{"formula": "Ge5AlSe4", "sg": "No. 87", "xc": "ML-r2SCAN+rVV10", "ρ_0λ product [×10⁻¹⁶ Ω m²]": 31}
{"formula": "Y3Hf16Ga9CoRh3", "sg": "Pmm2", "xc": "ML-DFT (r2SCAN)", "ρ_0λ product [×10⁻¹⁶ Ω m²]": 29}
{"formula": "LaRh10Pb", "sg": "No. 47", "xc": "ML-DFT (r2SCAN)", "ρ_0λ product [×10⁻¹⁶ Ω m²]": 10}
{"formula": "LaMn6Rh6", "sg": "No. 191", "xc": "ML-DFT (r2SCAN)", "ρ_0λ product [×10⁻¹⁶ Ω m²]": 19}
{"formula": "Tb6Ge2Pd3PtRh", "sg": "No. 189", "xc": "ML-DFT (r2SCAN)", "ρ_0λ product [×10⁻¹⁶ Ω m²]": 26}
{"formula": "La2Ni2B2C", "sg": "No. 12", "xc": "ML-DFT (r2SCAN)", "ρ_0λ product [×10⁻¹⁶ Ω m²]": 16}
{"formula": "LaSbIn6", "sg": "No. 123", "xc": "ML-DFT (r2SCAN)", "ρ_0λ product [×10⁻¹⁶ Ω m²]": 16}
{"formula": "Mn2NbC3", "sg": "No. 164", "xc": "ML-DFT (r2SCAN)", "ρ_0λ product [×10⁻¹⁶ Ω m²]": 19}
{"formula": "Sc2Nb4Al3C3", "sg": "P-421m", "xc": "ML-DFT (r2SCAN)", "ρ_0λ product [×10⁻¹⁶ Ω m²]": 29}
{"formula": "Hf8MgPd2C6", "sg": "No. 63", "xc": "ML-DFT (r2SCAN)", "ρ_0λ product [×10⁻¹⁶ Ω m²]": 25}
{"formula": "La2BiSb4", "sg": "No. 115", "xc": "ML-r2SCAN+rVV10", "ρ_0λ product [×10⁻¹⁶ Ω m²]": 25}
{"formula": "Sc2Ta3Mg3", "sg": "No. 47", "xc": "ML-DFT (r2SCAN)", "ρ_0λ product [×10⁻¹⁶ Ω m²]": 17}
{"formula": "TiV2Te6", "sg": "No. 2", "xc": "ML-r2SCAN+rVV10", "ρ_0λ product [×10⁻¹⁶ Ω m²]": 61}
{"formula": "Cu6As4Ir", "sg": "No. 65", "xc": "ML-r2SCAN+rVV10", "ρ_0λ product [×10⁻¹⁶ Ω m²]": 15}
{"formula": "Ni6Pd2Si", "sg": "No. 225", "xc": "ML-DFT (r2SCAN)", "ρ_0λ product [×10⁻¹⁶ Ω m²]": 10}
{"formula": "Ru3Al2", "sg": "No. 166", "xc": "ML-DFT (r2SCAN)", "ρ_0λ product [×10⁻¹⁶ Ω m²]": 11}
{"formula": "CuMgFeTe3", "sg": "No. 11", "xc": "ML-r2SCAN+rVV10", "ρ_0λ product [×10⁻¹⁶ Ω m²]": 77}
{"formula": "La6PdZn", "sg": "No. 139", "xc": "ML-DFT (r2SCAN)", "ρ_0λ product [×10⁻¹⁶ Ω m²]": 22}
{"formula": "In9I2", "sg": "No. 11", "xc": "ML-r2SCAN+rVV10", "ρ_0λ product [×10⁻¹⁶ Ω m²]": 30}
{"formula": "MgPdIn3", "sg": "No. 62", "xc": "ML-DFT (r2SCAN)", "ρ_0λ product [×10⁻¹⁶ Ω m²]": 17}
{"formula": "La2MgGa9", "sg": "No. 123", "xc": "ML-DFT (r2SCAN)", "ρ_0λ product [×10⁻¹⁶ Ω m²]": 14}
{"formula": "ScCr6V5", "sg": "No. 71", "xc": "ML-DFT (r2SCAN)", "ρ_0λ product [×10⁻¹⁶ Ω m²]": 12}
{"formula": "YNiAuGa2", "sg": "P4/nmm", "xc": "ML-DFT (r2SCAN)", "ρ_0λ product [×10⁻¹⁶ Ω m²]": 12}
{"formula": "Fe2CoPt2", "sg": "No. 12", "xc": "ML-DFT (r2SCAN)", "ρ_0λ product [×10⁻¹⁶ Ω m²]": 11}
{"formula": "CrSnFeGa", "sg": "I-4m2", "xc": "ML-DFT (r2SCAN)", "ρ_0λ product [×10⁻¹⁶ Ω m²]": 20}
{"formula": "Ac4Pt3Te", "sg": "No. 194", "xc": "ML-DFT (r2SCAN)", "ρ_0λ product [×10⁻¹⁶ Ω m²]": 91}
{"formula": "Nd2Au3Sn", "sg": "Fmmm", "xc": "ML-DFT (r2SCAN)", "ρ_0λ product [×10⁻¹⁶ Ω m²]": 22}
{"formula": "BaMn2Sc2", "sg": "No. 162", "xc": "ML-DFT (r2SCAN)", "ρ_0λ product [×10⁻¹⁶ Ω m²]": 32}
{"formula": "Ca2In2Cu2GeSb3", "sg": "No. 156", "xc": "ML-DFT (r2SCAN)", "ρ_0λ product [×10⁻¹⁶ Ω m²]": 38}
{"formula": "SrAgZn", "sg": "No. 62", "xc": "ML-DFT (r2SCAN)", "ρ_0λ product [×10⁻¹⁶ Ω m²]": 16}
{"formula": "ScRu2Sn2", "sg": "Pmmn", "xc": "ML-DFT (r2SCAN)", "ρ_0λ product [×10⁻¹⁶ Ω m²]": 17}
{"formula": "V2CoAg", "sg": "No. 99", "xc": "ML-DFT (r2SCAN)", "ρ_0λ product [×10⁻¹⁶ Ω m²]": 17}